Machine-learning estimates, not calculations

## polar orthorhombic HfO2, La_Hf-O_i pair
ML-estimated HSE06 results
remark: shallow levels aren't counted
transition level below conduction band (+2/+1): 5.47 eV

## 4H-SiC (P63mc), substitutional I on the C sublattice next to the C vacancy
ML-predicted HSE06 results
remark: shallow levels aren't counted
transition level below conduction band (0/-1): 0.31 eV